Surrogate-model predictions

| Crystal | Space group | System | Functional | Remark | (2-/3-) thermodynamic transition level above the valence band edge [eV] |
|---|---|---|---|---|---|
| monoclinic HfO$_{2}$ | P2$_{1}$/c | potassium–tungsten defect pair (K$_\text{i}$–W$_\text{Hf}$) | ML-predicted HSE | shallow levels aren't counted | 5.56 |